Estimates, from a fitted model

Columns: ML-estimated bandgap [electron volts]; ML-estimated Debye temperature [K]; ML-estimated bulk modulus [GPa]; ML-estimated thermal conductivity k [W/mK]; ML-estimated volume per atom [Å³]
K$_3$Ta$_2$PSe$_{11}$ is 1.7 150 17.8 0.71 28
Li$_{0.4}$Hf$_{0.6}$P$_2$ is 0.71 400 84 7.1 17.3
Sr3SnSb2S8 is 1.5 250 39.7 0.70 25
NaEuTlSnS4 is 1.9 200 31.8 0.85 26
AlHg2SbCl3.8Br0.2 is 2.6 130 17.3 0.475 29
In$_{0.7}$Ni$_{0.3}$TaO$_4$ is 3.8 440 200 3.33 11.7
Fe0.8Nb0.2Te2 is 0.17 250 59 1.35 23
Si$_{0.3}$Ge$_{0.7}$Se$_2$ is 2.3 200 23.4 1.61 27
Bi2Se1.1S1.9 is 0.53 190 42.7 1.03 27
Ga$_{0.03}$In$_{0.97}$P is 1.4 310 69 26.3 25
NaGaSe$_2$ is 2.9 210 30.9 1.62 24
Br6PtRb2 is 1.8 120 13.9 0.65 32
Ca$_{0.7}$Pd$_{1.3}$GeO$_4$ is 2.0 380 103 4.25 12.9
Ba$_6$Sr$_2$NiTe$_9$ is 1.6 170 32.4 0.88 38
MnZn(CN2)2 is 3.6 390 84 4.36 12.5
Ca2FeO3Br is 2.2 360 78 4.55 15.3
Se$_{0.85}$O$_{0.15}$ is 2.0 150 14.1 1.05 26
KYbO2 is 4.5 370 90 4.29 15.3
Mn$_{0.7}$Zn$_{0.3}$Se is 3.0 220 53 2.92 24
Al$_{0.06}$Ga$_{0.94}$As is 1.5 340 74 15.5 23
K$_{0.8}$Tl$_{0.2}$InS$_2$ is 2.7 210 27.1 0.96 27
Cs0.92Na0.08YO2 is 5.0 330 80 1.82 18.5
GaSeI is 2.7 160 20.4 1.76 32
Ga0.5Al3.5C3 is 2.3 740 166 11.8 11.6